Estimated by a model fitted to DFT

ML-estimated r2SCAN+rVV10 predicts that Fm-3m LaH2(111) on R-3m CdCN2(01-12) (remark: this method failed a lab check: work of separation) has an interfacial work of separation of 1.2 J m-2.
ML-estimated r2SCAN+rVV10 gives Pm-3m PrHg(110) on Fm-3m PtSn2(110) an interfacial work of separation of 1.9 J m-2.
ML-estimated r2SCAN+rVV10 predicts that Pm-3m Ti3AlC(100) on Pbam PbZrO3(001) (remark: this method failed a lab check: work of separation) has an interfacial work of separation of 3.41 J m-2.
ML-estimated r2SCAN+rVV10 predicts that a film of orthorhombic Cu3Sn(001) on L12 VRh3(100) has an interfacial work of separation of 3.62 J m-2.
ML-estimated r2SCAN+rVV10 predicts that P6/mmm BaAg5(0001) on I4/mmm VNi3(112) has an interfacial work of separation of 2.7 J m-2.
ML-estimated r2SCAN+rVV10 gives a film of tetragonal NbAs(001) on trigonal CaMg2Bi2(0001) (remark: this method failed a lab check: work of separation) an interfacial work of separation of 2.11 J m-2.
ML-estimated r2SCAN+rVV10 predicts that a film of orthorhombic CrB(111) on cubic LuS(100) has an interfacial work of separation of 2.35 J m-2.
ML-estimated r2SCAN+rVV10 predicts that a film of tetragonal FeGa3(111) on rhombohedral Bi2Te3(0001) has an interfacial work of separation of 0.79 J m-2.
ML-estimated r2SCAN+rVV10 predicts that P63mc AlN(0001)A on Pnma SrY2O4(100) has an interfacial work of separation of 1.29 J m-2.
ML-estimated r2SCAN+rVV10 predicts that a film of monoclinic AlGa3N4(010) [wurtzite (11-20)] on pyroxene-type BiGaO3(010) has an interfacial work of separation of 1.13 J m-2.
ML-estimated r2SCAN+rVV10 gives a film of antifluorite Mg2Si(110) on tetragonal ZrO2(100) an interfacial work of separation of 1.39 J m-2.
ML-estimated r2SCAN+rVV10 predicts that a film of C40 TaGe2(10-11) on hcp Os(0001) has an interfacial work of separation of 3.94 J m-2.
ML-estimated r2SCAN+rVV10 gives a film of bcc W(100) on tetragonal RuIn3(001) (remark: this method failed a lab check: work of separation) an interfacial work of separation of 3.77 J m-2.
ML-estimated r2SCAN+rVV10 predicts that a film of Rh(001) on ZrN(001) (remark: this method has passed no lab check, and failed one on pairs that react) has an interfacial work of separation of 3.89 J m-2.
ML-estimated r2SCAN+rVV10 gives Pmmn Cu3Al(100) on P42/n Ag4SiO4(110) (remark: this method failed a lab check: work of separation) an interfacial work of separation of 2.46 J m-2.
ML-estimated r2SCAN+rVV10 gives a film of orthorhombic FeB(110) on tetragonal V3B2(110) an interfacial work of separation of 5.16 J m-2.
ML-estimated r2SCAN+rVV10 gives a film of rhombohedral LiCoO2(0001) on monoclinic BiO2(001) an interfacial work of separation of 1.79 J m-2.
ML-estimated r2SCAN+rVV10 predicts that a film of cubic AlAs(110) on cubic CrN(100) has an interfacial work of separation of 1.03 J m-2.
ML-estimated r2SCAN+rVV10 predicts that a film of tetragonal AgLaOS(001) on rhombohedral CsICl2(12-32) has an interfacial work of separation of 0.79 J m-2.
ML-estimated r2SCAN+rVV10 gives Ccce AuSn4(001) on P63/mmc Hf2S(0001) an interfacial work of separation of 2.99 J m-2.
ML-estimated r2SCAN+rVV10 predicts that a film of tetragonal Nb3Si2(100) on tetragonal ScVO4(101) (remark: this method failed a lab check: work of separation) has an interfacial work of separation of 1.85 J m-2.
ML-estimated r2SCAN+rVV10 predicts that a film of rhombohedral TlErS2(0001) on cubic ZnS(111)A has an interfacial work of separation of 0.3 J m-2.
ML-estimated r2SCAN+rVV10 gives a film of monoclinic Pb2O3(10-1) on tetragonal GeO2(100) an interfacial work of separation of 0.98 J m-2.
ML-estimated r2SCAN+rVV10 predicts that a film of L10 NbIr(101) on matlockite-type PbBrF(001) (remark: this method failed a lab check: work of separation) has an interfacial work of separation of 0.9 J m-2.
ML-estimated r2SCAN+rVV10 predicts that a film of AuCu3-type TmIn3(110) on tetragonal MnAl(201) has an interfacial work of separation of 2.2 J m-2.
ML-estimated r2SCAN+rVV10 gives a film of tetragonal Na2HgO2(110) on rhombohedral RbPrSe2(10-14) an interfacial work of separation of 0.58 J m-2.
ML-estimated r2SCAN+rVV10 predicts that Pm-3m Ti3AlN(110) on Cmcm Sr2Ta2O7(010) (remark: this method failed a lab check: work of separation) has an interfacial work of separation of 2.85 J m-2.
ML-estimated r2SCAN+rVV10 predicts that a film of fcc Cu(111) on hexagonal Li3P(0001) (remark: this method failed a lab check: work of separation) has an interfacial work of separation of 1.18 J m-2.
ML-estimated r2SCAN+rVV10 gives a film of orthorhombic Y4C5(100) on cubic LuPd(100) an interfacial work of separation of 1.94 J m-2.
ML-estimated r2SCAN+rVV10 gives a film of cubic YZn(111) on Heusler Co2MnSn(111) an interfacial work of separation of 3.72 J m-2.
ML-estimated r2SCAN+rVV10 gives a film of D022 NbGa3(001) on orthorhombic Cu3Ge(100) an interfacial work of separation of 2.63 J m-2.
ML-estimated r2SCAN+rVV10 gives a film of α-Ti3SiC2(10-12) on hexagonal Hf(10-10) an interfacial work of separation of 3.99 J m-2.